# A fitted model's guesses for known or invented materials

Crystal & Symmetry & Functional & Saturation magnetization [T] \\
\hline
V3AgAl12 & P4/mmm & ML-r²SCAN & 0.008 \\
trigonal Fe2 Ni1 Tc1 & P3m1 & ML-r²SCAN & 0.374 \\
monoclinic O12 V5 Y1 & C2 & ML-r²SCAN+U & 0.218 \\
monoclinic Cd2 Co1 Se6 Te1 & P2_1/c & ML-r²SCAN & 0.012 \\